# Values estimated by a neural network for real and hypothetical materials

* Pb (110)/1L-Bi₂Te₃ contact: ML-r2SCAN+rVV10 unrelaxed work of adhesion 0.5 J/m2
* HfSiS/1L-SnSe₂ contact: ML-r2SCAN+rVV10 unrelaxed work of adhesion 0.3 J/m2
* Zr (10-10)/1L-α-In₂Se₃ (tetrahedral In down) contact: ML-r2SCAN+rVV10 unrelaxed work of adhesion 6.1 J/m2
* TaSe₂/1L-PdSe₂ contact: ML-r2SCAN+rVV10 unrelaxed work of adhesion 0.3 J/m2
* Ir (111)/1L-SnO contact: ML-r2SCAN+rVV10 unrelaxed work of adhesion 2.2 J/m2
* VS₂/1L-MoSi₂N₄ contact: ML-r2SCAN+rVV10 unrelaxed work of adhesion 0.3 J/m2
* Zn (0001)/1L-SnS₂ contact: ML-r2SCAN+rVV10 unrelaxed work of adhesion 0.5 J/m2
* Al (111)/1L-SnO contact: ML-r2SCAN+rVV10 unrelaxed work of adhesion 0.5 J/m2
* monolayer PtS2 on Sn(101): ML-r2SCAN+rVV10 unrelaxed work of adhesion 0.5 J/m2
* monolayer MoTe2 on NbN(100): ML-r2SCAN+rVV10 unrelaxed work of adhesion 1.2 J/m2
* monolayer MoS2 on WSi2(110): ML-r2SCAN+rVV10 unrelaxed work of adhesion 0.9 J/m2
* Pt₃Sn (111)/1L-Bi₂Te₃ contact: ML-r2SCAN+rVV10 unrelaxed work of adhesion 1.1 J/m2
* NbS₂/1L-BiOBr contact: ML-r2SCAN+rVV10 unrelaxed work of adhesion 0.2 J/m2
* Ni (100)/1L-ZrS₂ contact: ML-r2SCAN+rVV10 unrelaxed work of adhesion 2.1 J/m2
* CoSi₂ (110)/1L-antimonene contact: ML-r2SCAN+rVV10 unrelaxed work of adhesion 1.4 J/m2
* Al (100)/1L-HfS₂ contact: ML-r2SCAN+rVV10 unrelaxed work of adhesion 0.4 J/m2
* monolayer PbI2 on Mg(0001): ML-r2SCAN+rVV10 unrelaxed work of adhesion 0.2 J/m2
* Ta₂Se/1L-MoS₂ contact: ML-r2SCAN+rVV10 unrelaxed work of adhesion 0.4 J/m2
* Hf (0001)/1L-α-In₂Se₃ (tetrahedral In down) contact: ML-r2SCAN+rVV10 unrelaxed work of adhesion 5.6 J/m2
* NiSi₂ (111)/1L-BiOBr contact: ML-r2SCAN+rVV10 unrelaxed work of adhesion 0.3 J/m2
* monolayer SnS on AuIn2(111): ML-r2SCAN+rVV10 unrelaxed work of adhesion 0.6 J/m2
* CoSi₂ (111)/1L-GeS contact: ML-r2SCAN+rVV10 unrelaxed work of adhesion 1.2 J/m2
* monolayer WSSe (S side down) on IrTe2: ML-r2SCAN+rVV10 unrelaxed work of adhesion 0.3 J/m2
* Cd (10-10)/1L-PtS₂ contact: ML-r2SCAN+rVV10 unrelaxed work of adhesion 0.5 J/m2
* Ta (110)/1L-ZrSe₂ contact: ML-r2SCAN+rVV10 unrelaxed work of adhesion 2.3 J/m2
* Pt (111)/1L-BiOI contact: ML-r2SCAN+rVV10 unrelaxed work of adhesion 0.6 J/m2
* Co (0001)/1L-SnSe₂ contact: ML-r2SCAN+rVV10 unrelaxed work of adhesion 3.3 J/m2
* HfTe₂/1L-α-In₂Se₃ (octahedral In down) contact: ML-r2SCAN+rVV10 unrelaxed work of adhesion 0.3 J/m2
* monolayer phosphorene on Ni(111): ML-r2SCAN+rVV10 unrelaxed work of adhesion 3.2 J/m2
* CoSi₂ (111)/1L-SnS contact: ML-r2SCAN+rVV10 unrelaxed work of adhesion 0.8 J/m2
* TiC (100)/1L-WSi₂N₄ contact: ML-r2SCAN+rVV10 unrelaxed work of adhesion 0.4 J/m2
* VN (100)/1L-SnS₂ contact: ML-r2SCAN+rVV10 unrelaxed work of adhesion 0.9 J/m2